Rough figures, taken from calculations and perturbed at random

According to approximate HSE06, Si on Hf's site next to Sr on Hf's site in monoclinic HfO2 (remark: some electrons of Si_Hf–Sr_Hf(-4) may be the host's own) has a charge transition level (-2/-4) below the conduction band minimum of 0.34 eV.

According to approximate HSE06, a complex of a vacancy left by a missing O atom and H at an interstitial site at nearest-neighbour separation in wurtzite ZnO (remark: the atom fills the vacancy) has a transition level below conduction band (+3/+1) of 1.97 eV.